crystal	space group	method	enthalpy of formation [eV/atom]
Ir2Mo4N3	P-1	ML-r²SCAN	-0.36
Zn3In4Mo6O24	Fm-3m	ML-r2SCAN+U	-1.88
MgSc3Ga4MoPt10	Cm	ML-r²SCAN	-0.92
La2Pd3Ga2	P4/mmm	ML-r²SCAN	-0.84
Ge2SbAs3	Pbam	ML-HSE06+D3	0.00
TiMoSn2	P21	ML-r²SCAN	-0.10
ZnGeTe	Imm2	ML-r2SCAN+rVV10	-0.19
CuYTePo	Cc	ML-HSEsol	-0.95